Estimates, from a fitted model

For each compound: ML-estimated longitudinal sound velocity v_L [m/s]; ML-estimated Debye temperature [kelvin]
Fe2SnS4 is 4800 304
Ni2SiH2O5 (Imm2) is 6549 547
Ag2S0.92Se0.08 is 3000 146
NiTe7 (Fm-3m) is 3000 169
MgGeAsP is 5311 333
Cs5Pt2BrCl12 is 2200 129
Mg1.84Ba0.16Si0.49Sn0.5Bi0.01 is 5526 384
ZnAgPrN2 is 5035 343
La0.2Ce0.8Hf2P2 is 4600 292
Co2ZnTiSb2 is 5000 331
Zr2NS is 6946 509
Ba0.42Pt4Sb10.7Sn1.3 is 3900 217
SrYP is 4700 276
CoGe2Te3Se2 is 2900 172
Sr3Cr2(SiO4)3 is 7316 607
EuZnPdAsPt is 3700 193